{"compound": "Ba2Pd4In3Sn", "space_group": "P-4m2", "method": "ML-r²SCAN", "solar energy absorption of an opaque layer [%]": 33.1}
{"compound": "Zr2Ga5AlSi2", "space_group": "P4/mbm, No. 127", "method": "ML-r²SCAN", "solar energy absorption of an opaque layer [%]": 31.2}
{"compound": "HfTiAl", "space_group": "P63/mmc", "method": "ML-r²SCAN", "solar energy absorption of an opaque layer [%]": 46.0}
{"compound": "In3Ge", "space_group": "Pm-3m, No. 221", "method": "ML-r²SCAN", "solar energy absorption of an opaque layer [%]": 10.8}
{"compound": "YNiRuGe2", "space_group": "I-4m2, No. 119", "method": "ML-r²SCAN", "solar energy absorption of an opaque layer [%]": 45.5}
{"compound": "CoNbSn4", "space_group": "I4/mcm, No. 140", "method": "ML-r²SCAN", "solar energy absorption of an opaque layer [%]": 40.9}
{"compound": "Y3Au4Sb2", "space_group": "C2/m", "method": "ML-r²SCAN", "solar energy absorption of an opaque layer [%]": 48.5}
{"compound": "La2NiRh3Ga2", "space_group": "P3m1, No. 156", "method": "ML-r²SCAN", "solar energy absorption of an opaque layer [%]": 40.2}
{"compound": "Sb2AlAg", "space_group": "Amm2, No. 38", "method": "ML-r²SCAN", "solar energy absorption of an opaque layer [%]": 50.3}
{"compound": "Al4Ga3CoPt4Rh4", "space_group": "F-43m, No. 216", "method": "ML-r²SCAN", "solar energy absorption of an opaque layer [%]": 45.4}
{"compound": "Nb12InGa3", "space_group": "Pmmm, No. 47", "method": "ML-r²SCAN", "solar energy absorption of an opaque layer [%]": 37.1}
{"compound": "GaNi5Sn3P4Ir15", "space_group": "C2/m", "method": "ML-r²SCAN", "solar energy absorption of an opaque layer [%]": 40.0}